Rough figures, taken from calculations and perturbed at random

We ran approximate HSE06 on N at a site normally held by O immediately neighbouring Mg on the Al sublattice in α-Al2O3 (remark: Mg_Al–N_O(-2) is lower with its parts further apart) and found that its binding energy with the Fermi level at the conduction band's bottom is -0.88 eV.
When a nearest-neighbor pair of a Li interstitial and S in place of one O atom in monoclinic HfO2 is calculated with approximate HSE06 (remark: a level of S_O–Li_i may be missing), the pair binding energy (S_O(0) + Li_i(+1) → S_O–Li_i(+1)) is 0.48 eV.
When the first-neighbour pair formed by the Al-on-Ga substitution and Be on the Ga sublattice in beta-Ga2O3 is calculated with approximate HSE06, the fixed-charge binding energy (q = +1) is -0.38 eV.
We ran approximate HSE06 on Fe on Ga's site next to interstitial N in hexagonal GaN and found that its E_B (neutral) is 1.07 eV.
We ran approximate HSE06 on F in place of one O atom paired with a F atom occupying an O site in m-ZrO2 and found that its neutral-state association energy is -0.55 eV.